Machine-learning estimates, not calculations

With surrogate r2SCAN+rVV10, we obtain for Fm-3m Pt(100) on R-3c MgCO3(10-14) (remark: this method failed a lab check: work of separation) a work of separation of 0.57 J/m².
Calculations on SnSe₂(0001) (P3̄m1) with a Ni₃Si(110) (Pm3̄m) overlayer with surrogate r2SCAN+rVV10 (remark: this method failed a lab check: work of separation) yield a work of separation of 2.65 J/m².